Estimates from a network trained on simulations for materials that may not exist (not first-principles results).

With ML-r²SCAN shifted to the HSE06 gap, we obtain for Cs2RbLuF6 (C2/m, monoclinic) a predicted onset energy in excess of the band gap Eg of 0.403 eV. With ML-r²SCAN+rVV10 shifted to the HSE06 gap, we obtain for C14H13As5O2S (P-1, triclinic) a predicted onset energy in excess of the band gap Eg of 0.084 eV. With ML-r²SCAN+rVV10 shifted to the HSE06 gap, we obtain for Cs3Rb9I2Br10 (C2/m, monoclinic) a predicted onset energy in excess of the band gap Eg of 0.079 eV. With ML-r²SCAN shifted to the HSE06 gap, we obtain for Ca2ZnZrSe5 (Cmc2_1, orthorhombic) a predicted onset energy in excess of the band gap Eg of 0.317 eV. With ML-r²SCAN+U+rVV10 shifted to the HSE06 gap, we obtain for CsAgMoCl6 (P312, trigonal) a predicted onset energy in excess of the band gap Eg of 0.077 eV. With ML-r²SCAN shifted to the HSE06 gap, we obtain for Ba3Ge7Se10S3 (Cc, monoclinic) a predicted onset energy in excess of the band gap Eg of 0.126 eV. Calculations on C5H6NaClN4O6 (P-1, triclinic) with ML-r²SCAN+rVV10 shifted to the HSE06 gap yield a predicted onset energy in excess of the band gap Eg of 0.048 eV. With ML-r²SCAN shifted to the HSE06 gap, we obtain for Ba12Nb6Al4O33 (P-1) a predicted onset energy in excess of the band gap Eg of 0.248 eV. With ML-r²SCAN shifted to the HSE06 gap, we obtain for potassium hexafluorostannate (K2SnF6) (P-3m1, trigonal) a predicted onset energy in excess of the band gap Eg of 0.202 eV. With ML-r²SCAN+U shifted to the HSE06 gap, we obtain for Mg4Mn3O7(BO3) (Amm2, orthorhombic) a predicted onset energy in excess of the band gap Eg of 0.267 eV. With ML-r²SCAN+rVV10 shifted to the HSE06 gap, we obtain for Ba2La2Tl3Sb5S14 (P-1) a predicted onset energy in excess of the band gap Eg of 0.205 eV. With ML-r²SCAN+rVV10 shifted to the HSE06 gap, we obtain for C8H8BrNO (Cc, monoclinic) a predicted onset energy in excess of the band gap Eg of 0.057 eV. Calculations on BaSr3Si2 (Pmc2_1, orthorhombic) with ML-r²SCAN shifted to the HSE06 gap yield a predicted onset energy in excess of the band gap Eg of 0.093 eV. Calculations on Mg3Si2B14 (Pm, monoclinic) with ML-r²SCAN+rVV10 shifted to the HSE06 gap yield a predicted onset energy in excess of the band gap Eg of 0.707 eV. Calculations on C6H14N8MgO2 (P2_1/c, monoclinic) with ML-r²SCAN+rVV10 shifted to the HSE06 gap yield a predicted onset energy in excess of the band gap Eg of 0.084 eV. Calculations on Nd2NiPdO5 (P42/m) with ML-r²SCAN shifted to the HSE06 gap (remark: 4f levels left out) yield a predicted onset energy in excess of the band gap Eg of 0.211 eV.